ML-r2SCAN predicts that Zr₂PdAu in #26 has an estimated bandgap energy of 0.00 eV. an ML model of a learned potential gives amorphous Si41Y33Al13Ti13 oxynitride with 14% N a ρ_mass of 3.69 g/cm3. ML-HSE06 predicts that (BrOF₂)(PF₆) in #33 has an estimated bandgap energy of 5.36 eV. ML-r²SCAN+rVV10 gives the (010) surface of ScGaTe3 in Cmc21 an E_vac − E_VBM of 5.34 eV. ML-r²SCAN+rVV10 with HSE06 band edges gives Pt₃Sn (111)/ZnAl₂O₄ (001) an n-type barrier height of 3.04 eV. ML-PBE0 gives Lu2B4O9 in C2 an ε_s of 9.6. an ML model of a dielectric-dependent hybrid + SOC predicts that PbTiO3/PbTi0.5Ge0.5O3 on K0.5Ag0.5NbO3(001) (remark: this method failed a lab check) has a valence band offset of the first layer with respect to the second layer of 0.09 eV. ML-r2SCAN predicts that the (112) surface of Sr3Al2Ge3 in I-4m2 has a surface energy σ of 0.70 J/m2. ML-r²SCAN+rVV10 predicts that one oxygen and one selenium atom with their lattice sites swapped in W₂Se₃O in #187 (charge: 0) has a formation energy of a pair of neighbouring anti-site defects of 0.16 eV. ML-r²SCAN+rVV10 with HSE06 band edges predicts that Cd (0001)/polar orthorhombic hafnia-structured ZrO₂ (210) has an n-type barrier height of 1.75 eV. ML-r²SCAN+rVV10 with HSE06 band edges gives ZrMo₂ (111) [Fd-3m]/Ba₅Nb₄O₁₅ (0001) [P-3m1] (remark: this method failed a lab check) an n-type barrier height of 0.41 eV. an ML model of a dielectric-dependent hybrid + SOC gives Sr0.5Ca0.5SnO3/Ba0.5Ca0.5Zr0.25Hf0.75O3 on LaScO3(001) (remark: this method failed a lab check) a valence band offset of the first layer with respect to the second layer of -0.16 eV.